ML estimates.

Formula & Symmetry & Theory & Result \\
\hline
Ru(0001)/1L-WSSe (Se side down) & - & ML-r2SCAN+rVV10 & W$_{ad}$ (unrelaxed) 1.27 J/m^2 \\
TaSb$_3$O$_7$ & P$\bar{1}$, no. 2 & ML-r2SCAN+rVV10 & electron band mass 1.21 m_e \\
Te impurity in HCP Co at T = 800 K & - & ML-DFT-r2SCAN & Gibbs energy of GB segregation -0.75 eV \\
Hf$_2$Zn$_2$AgHg$_4$ intermetallic & P4mm, no. 99 & ML-DFT-r2SCAN & heat of formation -0.04 eV/atom \\